Calculated results with some random noise added

Task: estimate the approximate HSE06 result for the nearest-neighbour configuration of one La atom in place of a host Zr atom and the F_i defect in monoclinic ZrO2 (remark: the host may rearrange around La_Zr–F_i(0); the host may rearrange around F_i(0); F_i can rearrange into a lower defect).
Answer: binding energy associated with La_Zr(0) + F_i(0) → La_Zr–F_i(0) 2.75 eV